Learned estimates of DFT results (not first-principles results)

ML-r²SCAN+U run on MnCrTi3(AsO4)6 (P-1) finished: electron effective mass m* = 16 m0
ML-r²SCAN+rVV10 run on Hg2Ru2O7 pyrochlore finished: incompressibility = 185 GPa
ML-r²SCAN+rVV10 run on C3Br2Cl4F4 (Cmc21) finished: effective mass of holes = 7 m0
ML-r²SCAN and r²SCAN+rVV10 run on Zn5In2S8 (I-4m2) finished: electronic contribution to the dielectric constant = 5.6
ML-r²SCAN+rVV10 with HSE06 band edges run on Sm(0001)/hexagonal BN(0001) (remark: this method failed a lab check; 4f levels left out) finished: n-type Schottky barrier = 1.3 eV
ML-HSE06 run on NiCd7O8 (P3m1), F on O's site (remark: further charges may be stable) finished: charge-state transition level (+1/0) referenced to the VBM = 1.0 eV
ML-r2SCAN run on W3Al on amorphous HfO2 (remark: a learned potential made the glass) finished: unrelaxed work of separation = 2.6 J m⁻²
ML-r²SCAN+rVV10 run on K8Cd2Ge3Sb3As7 (P-1) finished: incompressibility = 23 GPa
ML-r²SCAN+rVV10 with HSE06 band edges run on monolayer WSi2N4 on Au(111) (remark: this method failed a lab check) finished: n-type Schottky barrier = 1.6 eV
ML-r2SCAN run on Al7Po10 (R32) finished: predicted band-gap energy = 1.4 eV
ML-r²SCAN+rVV10 with HSE06 band edges run on monolayer α-In2Se3 (tetrahedral In down) on RuO2(110) (remark: this method failed a lab check) finished: n-type Schottky barrier = 1.0 eV
ML-r²SCAN+U run on CuTeF6 (P-1) finished: E_f = -2.0 eV per atom
ML-r²SCAN+rVV10 run on Hg3Cd3Se2S4 (P-4m2) finished: incompressibility = 59 GPa
ML-r²SCAN+rVV10 run on Y4N2Te (R-3m) finished: plasma frequency = 2.5 eV
an ML model of a learned potential run on a-Te0.78S0.22 finished: ρ = 5.3 g/cm^3
ML-r²SCAN+rVV10 run on IrGe(101) covered by BaSe3(100) (remark: this method failed a lab check) finished: ideal work of separation = 1.4 J m⁻²